CsCuS₂ (0 1 0) (Pna2₁) (from the bulk band edges) was studied in ML-r²SCAN, where its ionisation energy equals 3.67 eV.
The (201) surface of LiAsF4 (P213) (from the bulk band edges) was studied in ML-r²SCAN, where its ionisation energy equals 7.91 eV.
The (1-10) surface of C13H16N4PtS4 (P-1) (from the bulk band edges) was studied in ML-HSE06, where its ionisation energy equals 5.46 eV.
Within ML-r²SCAN, the (010) surface of MgZn4Cd3Si8O24 (C2/c) (from the bulk band edges) is found to have an ionisation energy of 7.33 eV.
DyRbS₂ (101̄1) (R3̄m) (from the bulk band edges) was studied in ML-r2SCAN+rVV10 (remark: 4f levels left out), where its ionisation energy equals 4.48 eV.
Within ML-HSE06, Ge₁₆IrO₄₈Sn₆Ta (1 1̄ 2) (P1) (from the bulk band edges) is found to have an ionisation energy of 7.36 eV.
IOSc (1 0 1) (Pmmn) (from the bulk band edges) was studied in ML-r2SCAN+U+rVV10, where its ionisation energy equals 6.35 eV.
CoMnO₆Sm₂ (0 0 1) (Cm) (from the bulk band edges) was studied in ML-r2SCAN+U (remark: 4f levels left out), where its ionisation energy equals 4.80 eV.
The (10-1) surface of Ga2HfO5 (P21/c) (from the bulk band edges) was studied in ML-r²SCAN, where its ionisation energy equals 7.54 eV.
NNa₃O₃ (1 1 2) (I4cm) (from the bulk band edges) was studied in ML-HSE06, where its ionisation energy equals 3.71 eV.
Within ML-HSE06, Ba₃Ga₂O₈Th (011̄2) (P3̄m1) (from the bulk band edges) is found to have an ionisation energy of 5.78 eV.
Within ML-HSE06, the (001) surface of LiCrP2O7 (P-1) (from the bulk band edges) is found to have an ionisation energy of 9.19 eV.
beta-AgGaO₂ (1 0 0) (from the bulk band edges) was studied in ML-HSE06, where its ionisation energy equals 7.07 eV.
Within ML-HSE06, the (100) surface of CaBi2Ta2O9 (Cmc21) (from the bulk band edges) is found to have an ionisation energy of 8.47 eV.
Within ML-r²SCAN, the (110) surface of RhSbO4 (I41md) (from the bulk band edges) is found to have an ionisation energy of 6.89 eV.
The (001) surface of La3NbO7 (Cmcm) (from the bulk band edges) was studied in ML-r²SCAN, where its ionisation energy equals 5.40 eV.
ordered Cs₀.₅Rb₀.₅Sr₀.₅Ca₀.₅Sb (1 0 2̄) (P1̄) (from the bulk band edges) was studied in ML-HSE06, where its ionisation energy equals 2.93 eV.
Ca₄NPTe (1 3 0) (Cmcm) (from the bulk band edges) was studied in ML-HSE06, where its ionisation energy equals 3.24 eV.
Ge₆N₈Sr (1 1 0) (Imm2) (from the bulk band edges) was studied in ML-HSE06, where its ionisation energy equals 5.72 eV.
The (10-10) surface of Ra3Cr2WO9 (P63/mmc) (from the bulk band edges) was studied in ML-HSE06, where its ionisation energy equals 4.88 eV.
Cd₂Mg₂Mn₃O₂₅Sc₃Ti₅ (0 0 1) (P1̄) (from the bulk band edges) was studied in ML-HSE06, where its ionisation energy equals 7.03 eV.
The (111) surface of ZnCu2O3 (Cmmm) (from the bulk band edges) was studied in ML-r²SCAN, where its ionisation energy equals 5.29 eV.
Within ML-HSE06, Cu₂GeMgSe₄ (1 1 0) (Pmn2₁) (from the bulk band edges) is found to have an ionisation energy of 5.47 eV.
Within ML-HSE06, BeN₂Si (1 1 0) (I4̄2d) (from the bulk band edges) is found to have an ionisation energy of 7.70 eV.